Estimates from a network trained on simulations for possibly hypothetical materials (not calculations).

Q: What does ML-DFT-r2SCAN give for a neutral vacancy on the S sublattice in RhAsS (P2<sub>1</sub>/c, #14) (S-rich)?
A: The defect formation energy is 3.5 eV.

Q: What does ML-DFT-r2SCAN give for a neutral vacancy on the B sublattice in MnCo<sub>3</sub>B<sub>2</sub> (Cmmm, #65) (B-rich)?
A: The defect formation energy is 1.5 eV.

Task: estimate the ML-r2SCAN+rVV10 result for a neutral vacancy on the P sublattice in Hg<sub>2</sub>SnSiP<sub>4</sub> (I-4, #82) (P-rich).
Answer: defect formation energy 1.7 eV

Q: What does ML-r2SCAN+rVV10 give for a neutral vacancy on the Sb sublattice in Ba<sub>6</sub>Ta<sub>7</sub>Sb<sub>5</sub>S<sub>12</sub> (C2/m, #12) (Sb-rich)?
A: The defect formation energy is 1.9 eV.

Q: What does ML-r2SCAN+rVV10 give for a neutral vacancy on the Mn sublattice in KMnSe<sub>2</sub> (I-42d, #122) (Mn-rich)?
A: The defect formation energy is 3.0 eV.

Q: What does ML-DFT-r2SCAN give for a neutral vacancy on the P sublattice in MnP<sub>2</sub> (manganese diphosphide) (P2<sub>1</sub>/c, #14) (P-rich)?
A: The defect formation energy is 2.4 eV.

Task: estimate the ML-r2SCAN+rVV10 result for a neutral vacancy on the Ag sublattice in AgTl<sub>2</sub>AsS<sub>2</sub> (I-4m2, #119) (Ag-rich).
Answer: defect formation energy 0.6 eV

Q: What does ML-r2SCAN+rVV10 give for a neutral As vacancy in As2Te2S (R-3m) (As-rich)?
A: The defect formation energy is 1.2 eV.

Q: What does ML-DFT-r2SCAN give for a neutral vacancy on the N sublattice in Na<sub>14</sub>NpHf<sub>6</sub>N<sub>14</sub> (P-3, #147) (N-rich)?
A: The defect formation energy is 3.2 eV.

Q: What does ML-DFT-r2SCAN give for a neutral Li vacancy in BaLiS3 (P21/c) (Li-rich)?
A: The defect formation energy is 3.0 eV.

Q: What does ML-DFT-r2SCAN give for a neutral vacancy on the S sublattice in ZnBe<sub>2</sub>S<sub>3</sub> (Fdd2, #43) (S-rich)?
A: The defect formation energy is 4.1 eV.

Q: What does ML-r2SCAN+rVV10 give for a neutral vacancy on the P sublattice in Sr<sub>5</sub>Si<sub>2</sub>P<sub>2</sub> (Cmce, #64) (P-rich)?
A: The defect formation energy is 3.4 eV.

Q: What does ML-r2SCAN+rVV10 give for a neutral Te vacancy in Sr2WTe4O12 (C2/c) (Te-rich)?
A: The defect formation energy is 3.2 eV.

Task: estimate the ML-DFT-r2SCAN result for a neutral vacancy on the Na sublattice in NaGe<sub>3</sub>N<sub>4</sub> (Aea2, #41) (Na-rich).
Answer: defect formation energy 3.1 eV

Q: What does ML-DFT-r2SCAN give for a neutral vacancy on the P sublattice in Ti<sub>2</sub>P (P4/mmm, #123) (P-rich)?
A: The defect formation energy is 4.2 eV.

Task: estimate the ML-r2SCAN+rVV10 result for a neutral vacancy on the Cs sublattice in Cs<sub>3</sub>TeO (P-6, #174) (Cs-rich).
Answer: defect formation energy 2.2 eV

Task: estimate the ML-DFT-r2SCAN result for a neutral vacancy on the P sublattice in SrMnTi(PO<sub>4</sub>)<sub>3</sub> (Cc, #9) (P-rich).
Answer: defect formation energy 10.9 eV

Task: estimate the ML-DFT-r2SCAN result for a neutral N vacancy in Ti4PoN3 (Pm-3m) (N-rich).
Answer: defect formation energy 2.4 eV

Task: estimate the ML-DFT-r2SCAN result for a neutral vacancy on the N sublattice in Ba<sub>2</sub>Ca<sub>3</sub>Si<sub>2</sub>N<sub>6</sub> (C2/c, #15) (N-rich).
Answer: defect formation energy 3.7 eV

Task: estimate the ML-DFT-r2SCAN result for a neutral vacancy on the Pa sublattice in Cu<sub>3</sub>Pa<sub>2</sub>O<sub>8</sub> (P-1, #2) (Pa-rich).
Answer: defect formation energy 14.1 eV

Task: estimate the ML-DFT-r2SCAN result for a neutral Sc vacancy in Hf8Sc25Ge15 (I422) (Sc-rich).
Answer: defect formation energy 0.4 eV

Q: What does ML-r2SCANh give for a neutral vacancy on the O sublattice in YZnB<sub>3</sub>O<sub>7</sub> (Cmme, #67) (O-rich)?
A: The defect formation energy is 6.1 eV.

Task: estimate the ML-r2SCAN+rVV10 result for a neutral vacancy on the I sublattice in Tl<sub>6</sub>CaI<sub>8</sub> (R-3, #148) (I-rich).
Answer: defect formation energy 2.9 eV

Task: estimate the ML-DFT-r2SCAN result for a neutral O vacancy in Ca3MoO5 (I4cm) (O-rich).
Answer: defect formation energy 5.4 eV